formula; symmetry; method; ω_p [eV]
orthorhombic Be2Mn2Ru9Si7; No. 25; ML-r2SCAN; 3.4
tetragonal PdCu5Au4 intermetallic; No. 123; ML-r2SCAN; 7.2
monoclinic mercury indium telluride (HgIn4Te3); No. 13; ML-r2SCAN; 2.8
NiCr; P4/nmm; ML-r2SCAN; 3.5
Ni4Ga3; R-3; ML-r2SCAN; 4.3
orthorhombic iridium indium boride (Ir2InB); No. 44; ML-r2SCAN; 5.0
tetragonal Ba2ZrIr3Ga4 intermetallic; No. 115; ML-r2SCAN; 3.3
orthorhombic strontium scandium copper oxide (Sr2ScCu4O8); No. 65; ML-r2SCAN; 2.4
rhombohedral Er2LuRh3SiTl3; No. 166; ML-r2SCAN; 3.8
monoclinic YMn3Ga2 intermetallic; No. 12; ML-r2SCAN; 1.8
tetragonal MnNiPtIn intermetallic; No. 119; ML-r2SCAN; 5.9
orthorhombic calcium palladium arsenide (Ca2Pd8As); No. 38; ML-r2SCAN; 3.4
SrCa2Sn9Pd36; P4/mmm; ML-r2SCAN; 2.4
rhombohedral SrPd4AlSn2 intermetallic; No. 166; ML-r2SCAN; 5.5
monoclinic Ba2CuGe4In2Pd; No. 6; ML-r2SCAN; 3.5
triclinic copper silver germanide (CuAg6Ge); No. 2; ML-r2SCAN; 5.9